Predictions of a model fitted to DFT for known or invented materials

[ML-r2SCAN meta-GGA] Cu2 Se3 Si1 (310) in Cmc21, from the bulk band edges: ionisation energy = 5.03 eV
[ML-r2SCAN meta-GGA] Ag2 Mg2 O6 W1 in C2/m: conduction-band effective mass = 1.10 m_0
[ML-r2SCAN meta-GGA] MoPd5Pt2 in Pbam: heat of formation = -0.12 eV per atom
[ML-r2SCAN+rVV10 with HSE06 band edges] Cr(110) on LiF(110) (rock salt structure): ΦBn = 5.23 eV